According to ML-r2SCAN+rVV10, CsPrGeSe4 in P21, monoclinic has a gap to the next-higher conduction band of 0.26 eV. According to ML-r2SCAN, La22Mg2O47 in P21/m has a gap to the next-higher conduction band of 0.03 eV. At the ML-r2SCAN level, KH4F5 in I41/a, tetragonal shows a gap to the next-higher conduction band of 2.52 eV. At the ML-r2SCAN+rVV10 level, ordered Rb0.6K0.4I in C2/m, monoclinic shows a gap to the next-higher conduction band of 1.09 eV.